Machine-learning estimates, not calculations

{"formula": "monoclinic hafnium oxide", "sg": "P21/c", "case": "La-Mn pair (La_Hf–Mn_i)", "xc": "ML-predicted hybrid DFT (HSE06)", "binding energy (La_Hf^{1-} + Mn_i^{3+} -> (La_Hf–Mn_i)^{2+}, positive if bound) [eV]": 1.07}
{"formula": "wurtzite GaN", "sg": "P63mc", "case": "vacancy of N next to interstitial F", "xc": "estimated hybrid DFT (HSE06)", "binding energy (V_N^{1+} + F_i^{1+} -> (V_N–F_i)^{2+}, positive if bound) [eV]": 2.65}
{"formula": "diamond cubic Si", "sg": "Fd-3m", "case": "Be on Si's site next to Pd on Si's site", "xc": "ML-estimated hybrid DFT (HSE06)", "binding energy (Be_Si^{2-} + Pd_Si^{1+} -> (Be_Si–Pd_Si)^{1-}, positive if bound) [eV]": 1.23}